In0.8125Al0.1875As0.5625P0.4375/In0.9375Ga0.0625P on InP(001) / ML-HSE06 + spin-orbit coupling (remark: this method failed a lab check) / electron barrier from the first layer into the second: 0.01 eV
In0.5Ga0.5As0.25P0.75/Ga0.9375In0.0625As heterojunction grown on AlP0.5625Sb0.4375(001) / ML-HSE06 + spin-orbit coupling (remark: this method failed a lab check) / electron barrier from the first layer into the second: -0.19 eV
ZnO/Ga0.875Al0.125N heterojunction grown on AlN(0001) / ML-HSE06 + spin-orbit coupling (remark: this method failed a lab check) / electron barrier from the first layer into the second: 0.59 eV
Mg0.875Hg0.125Te/Cd0.5625Hg0.4375Te heterojunction grown on CdS0.1875Te0.8125(001) / ML-HSE06 + spin-orbit coupling (remark: this method failed a lab check) / electron barrier from the first layer into the second: -1.14 eV
Cd0.5Zn0.5Te/Hg0.4375Zn0.5625Se0.125Te0.875 heterojunction grown on ZnTe(001) / ML-HSE06 + spin-orbit coupling (remark: this method failed a lab check) / electron barrier from the first layer into the second: -0.64 eV
Ga0.4375In0.5625As/AlAs heterojunction grown on GaAs(001) / ML-HSE06 + spin-orbit coupling (remark: this method failed a lab check) / electron barrier from the first layer into the second: 0.53 eV
Zn0.25Cd0.75Se/ZnSe0.75Te0.25 on GaAs(110) / ML-HSE06 + spin-orbit coupling (remark: this method failed a lab check) / electron barrier from the first layer into the second: 0.68 eV
InAs0.625P0.1875Sb0.1875/MgTe heterojunction grown on InAs(001) / ML-HSE06 + spin-orbit coupling (remark: this method failed a lab check) / electron barrier from the first layer into the second: 1.68 eV
Ge0.78125Si0.21875/Ge0.0625Si0.9375 heterojunction grown on Si0.5625Ge0.4375(001) / ML-HSE06 + spin-orbit coupling (remark: this method failed a lab check) / electron barrier from the first layer into the second: -0.52 eV
Ge0.9375Si0.0625/Zn0.9375Mg0.0625S0.3125Se0.6875 heterojunction grown on Si0.75Ge0.25(001) / ML-HSE06 + spin-orbit coupling (remark: this method failed a lab check) / electron barrier from the first layer into the second: -0.02 eV
CdSe0.3125S0.6875/Cd0.9375Hg0.0625Se heterojunction grown on AlSb(001) / ML-HSE06 + spin-orbit coupling (remark: this method failed a lab check) / electron barrier from the first layer into the second: -0.18 eV
Mg0.25Zn0.75O/Al0.5625Ga0.4375N on Al0.5Ga0.5N(10−10) / ML-HSE06 + spin-orbit coupling (remark: this method failed a lab check) / electron barrier from the first layer into the second: 0.69 eV